Predictions of a model fitted to DFT for possibly hypothetical materials.

[ML-r2SCAN+rVV10 with HSE06 band edges] RuAl (110)/single-layer TiS3 junction (remark: this method failed a lab check): electron barrier = 0.0 eV